Learned estimates of DFT results for known or invented materials (not calculations)

- ScLaPS (R3m, No. 160): ML-r²SCAN+rVV10 dip reflectance 12.8 %